Neural-network predictions for materials that may not exist:

ML-DFT (r2SCAN) gives Be₅Mg₅Te₆S₄ (space group P1̄, no. 2) a B/G ratio of 1.8.
ML-r2SCAN+rVV10 gives Cu₆InSc₃Po₂Se₉ (space group P1, no. 1) a B/G ratio of 2.4.
ML-r2SCAN+U predicts that Al2HgFeN6 (space group R3) has a B/G ratio of 2.3.
ML-DFT (r2SCAN) gives Pt₂IrCu₂Al₅Ca₃ (space group Cmmm, no. 65) a B/G ratio of 2.4.
ML-DFT (r2SCAN) predicts that Rb2Sb4S7 (space group P21/c) has a B/G ratio of 1.7.
ML-DFT (r2SCAN) predicts that OsW2MnB4 (space group Pmm2) has a B/G ratio of 1.7.
ML-DFT (r2SCAN) gives TaYCa₂O₆ (space group C2/m, no. 12) a B/G ratio of 1.9.
ML-DFT (r2SCAN) gives CdVO2(PO4) (space group P21/c) a B/G ratio of 2.3.
ML-DFT (r2SCAN) gives AlNiFe (space group I4̄m2, no. 119) a B/G ratio of 2.6.
ML-DFT (r2SCAN) predicts that Ag₃Ni₃Ti₈CO₁₀ (space group P4/mmm, no. 123) has a B/G ratio of 2.6.
ML-r2SCAN+U gives Fe₂Ti₃TaV₆O₂₄ (space group P1, no. 1) a B/G ratio of 2.5.
ML-DFT (r2SCAN) gives Au₃AlLa₃ (space group Imm2, no. 44) a B/G ratio of 4.5.
ML-DFT (r2SCAN) predicts that AlMn₂Ge₂ (space group P4/mmm, no. 123) has a B/G ratio of 1.3.
ML-r2SCAN+rVV10 gives AuY₃Se₂ (space group Immm, no. 71) a B/G ratio of 2.0.
ML-r2SCAN+rVV10 predicts that In₅P₃S₃ (space group Cm, no. 8) has a B/G ratio of 2.2.
ML-DFT (r2SCAN) gives IrBiO₃ (space group P6₃22, no. 182) a B/G ratio of 2.8.